Neural-network predictions for possibly hypothetical materials:

Compound; Symmetry; Method; Valence-band density-of-states effective mass [m_e]
rhombohedral Na2ScInBr6; R3, No. 146; ML-r²SCAN+rVV10; 3.13
Bi2CdPdS6; Pbcn; ML-r2SCAN meta-GGA; 1.68
Rb2AgCsBr4; P2/m; ML-r²SCAN+rVV10; 7.4
cubic Y3Sc5O12; Ia-3d, No. 230; ML-r2SCAN meta-GGA; 4.1
tetragonal Rb4In2SeS4; P-4n2, No. 118; ML-r²SCAN+rVV10; 6.4
monoclinic KLaNiO3; C2/m, No. 12; ML-r2SCAN meta-GGA; 9.0
monoclinic BaRa7C3N21; C2/m, No. 12; ML-r²SCAN+rVV10; 6.8
monoclinic C14H20NiSn2; P2_1, No. 4; ML-r²SCAN+rVV10; 9.0
orthorhombic CdCoOS; Cmcm, No. 63; ML-r2SCAN meta-GGA; 3.30
FrZn4P3; P4/mmm; ML-r²SCAN+rVV10; 2.18
Li2ZrF6; P21/c; ML-r2SCAN meta-GGA; 13.1
KAg3Cl4; I-42m; ML-r²SCAN+rVV10; 1.57
tetragonal NaTlHgF6; P4_2nm, No. 102; ML-r2SCAN meta-GGA; 8.6
monoclinic C18H18O6Zn; C2, No. 5; ML-r²SCAN+rVV10; 8.2
monoclinic Gd2BiMo2O9F3; P2_1/c, No. 14; ML-r2SCAN meta-GGA; 3.85
trigonal FrRbSiF6; P312, No. 149; ML-r2SCAN meta-GGA; 29.5